ML estimates for known or invented materials (not simulated directly).

Ca$_4$ZrO$_6$ (R$\bar{3}$c, no. 167), V$_\text{Ca}$ by an ML model of the study of a defect (r2SCAN, against HSE06's band edges, with one trapped carrier's self-interaction removed) (remark: further charges may be stable) → defect formation energy (DFE) with E$_F$ at the center of the band gap, under defect-favoring growth conditions -0.05 eV
Sr$_2$Sn (Pnma, no. 62), In$_\text{Sn}$, Δμ at the growth limit of lowest defect ΔH$_f$ by ML-r2SCAN with HSE06 band edges (remark: further charges may be stable) → defect formation energy E^f for a mid-gap Fermi level 0.19 eV